Learned estimates of DFT results for materials that may not exist:

With ML-r2SCAN meta-GGA, we obtain for Ba2MgGe2O7 (P-421m) (at 300 K) a κph with boundary scattering for 100 nm grains of 1.78 W m⁻¹ K⁻¹.